Surrogate-model predictions (not calculations)

We ran ML-r2SCAN meta-GGA on Y6Al3Ga10Rh4Au4 [Cm] and found that its volume-normalized absorption cross section of a small nanosphere in water (400–700 nm) is 16.3 μm²/μm³.
We ran ML-r2SCAN meta-GGA on orthorhombic Pa4V2Ge3C3 [Amm2] and found that its volume-normalized absorption cross section of a small nanosphere in water (400–700 nm) is 11.8 μm²/μm³.
When tetragonal BaPt2B9 [I41/amd] is calculated with ML-r2SCAN meta-GGA, the volume-normalized absorption cross section of a small nanosphere in water (400–700 nm) is 14.4 μm²/μm³.
We ran ML-r2SCAN meta-GGA on monoclinic Nd3Ti2Bi4 [C2/m] and found that its volume-normalized absorption cross section of a small nanosphere in water (400–700 nm) is 12.6 μm²/μm³.
We ran ML-r2SCAN meta-GGA on orthorhombic YNi4Rh [Cmmm] and found that its volume-normalized absorption cross section of a small nanosphere in water (400–700 nm) is 15.0 μm²/μm³.
We ran ML-r2SCAN meta-GGA on orthorhombic Sr3VSb3 [Cmme] and found that its volume-normalized absorption cross section of a small nanosphere in water (400–700 nm) is 11.3 μm²/μm³.
When orthorhombic Hf5Ir2 [Fmm2] is calculated with ML-r2SCAN meta-GGA, the volume-normalized absorption cross section of a small nanosphere in water (400–700 nm) is 14.8 μm²/μm³.
When orthorhombic SrLaSc3RuSn2 [Pnma] is calculated with ML-r2SCAN meta-GGA, the volume-normalized absorption cross section of a small nanosphere in water (400–700 nm) is 14.3 μm²/μm³.
When monoclinic Ta4W3Mn [Cm] is calculated with ML-r2SCAN meta-GGA, the volume-normalized absorption cross section of a small nanosphere in water (400–700 nm) is 12.1 μm²/μm³.
We ran ML-r2SCAN meta-GGA on monoclinic CrCu7Pd3Pt5 [Cm] and found that its volume-normalized absorption cross section of a small nanosphere in water (400–700 nm) is 15.0 μm²/μm³.
When Sr2Zn4AlGe3 [P-4m2] is calculated with ML-r2SCAN meta-GGA, the volume-normalized absorption cross section of a small nanosphere in water (400–700 nm) is 10.4 μm²/μm³.
We ran ML-r2SCAN meta-GGA on MnRu4AlB2 [P-6m2] and found that its volume-normalized absorption cross section of a small nanosphere in water (400–700 nm) is 12.5 μm²/μm³.